Estimates from a network trained on simulations for real and hypothetical materials (not first-principles results).

Within ML-r2SCAN, Th₂AlC (P6₃/mmc) is found to have a predicted energy gap of 0.00 eV. A neutral O monovacancy in NaBe₂AlO₄ (R-3m) (in the oxygen-rich limit) was studied in ML-HSE06, where its formation energy equals 7.26 eV.